None of the values below was calculated or measured; each is a machine-learned estimate of what the named method would yield. Some random noise has been added.

With exchange and correlation described by ML-estimated r2SCAN+rVV10, the work of separation after relaxation for gold(001) on Si-ended cobalt monosilicide (111) with Cl impurities at 1.1e15 cm⁻² trapped beneath the film (remark: this method has passed no lab check, and failed one on pairs that react) is 1.08 J/m^2.
We report the ML-estimated r2SCAN+rVV10 work of separation (relaxed separated slabs minus the joined interface, per unit area, with the impurity on its preferred side) for an interface holding a sheet density of 6.9e14 O atoms per cm² between aluminum(111) and Nb-ended niobium diboride (0001) (remark: this method has passed no lab check, and failed one on pairs that react) as 2.0 J/m^2.
The ML-estimated r2SCAN+rVV10 value of the relaxed work of separation (cost per unit area of detaching the film, with the impurity on the more favourable face) for dititanium nitride (111) covered first with H impurities at 1.3e15 cm⁻² and then with bismuth(0001) (remark: this method has passed no lab check, and failed one on pairs that react) is 0.47 J/m^2.
ML-estimated r2SCAN+rVV10 predicts the work of separation after relaxation for nickel monoaluminide (110) bonded to yttrium diboride (10-11) with B at 0.56 monolayer coverage in between (remark: this method has passed no lab check, and failed one on pairs that react) to be about 2.6 J/m^2.
If you need the relaxed work of separation (impurity left on the energetically preferred surface) for the silver(001)-on-Ta-ended ε-TaN-type tantalum nitride (0001) interface carrying 0.80 ML of F (remark: not checked against measurements), ML-estimated r2SCAN gives about 0.2 J/m^2.
Using ML-estimated r2SCAN+rVV10, we find that the interfacial work of separation (both surfaces relaxed, impurity retained by the one that binds it more strongly) for the gold(111)/sodium fluoride (001) interface after the addition of a sheet density of 1.2e15 H atoms per cm² (remark: this method failed a lab check: a work of adhesion's change between two substrates) is about 0.4 J/m^2.
For gold(111) in contact with yttrium oxyfluoride (0001) across an interface containing F at 4.0 atoms per nm² (remark: this method failed a lab check: a work of adhesion's change between two substrates), the ML-estimated r2SCAN+rVV10 relaxed separation work (lower of the values for leaving the impurity on the film or on the substrate) is 0.9 J/m^2.
The predicted relaxed work of separation (cost per unit area of detaching the film, with the impurity on the more favourable face) for the palladium(111)-on-molybdenum diboride (10-14) interface carrying an amount of S equivalent to 1/4 ML (remark: this method has passed no lab check, and failed one on pairs that react), using ML-estimated r2SCAN+rVV10, is 3.1 J/m^2.
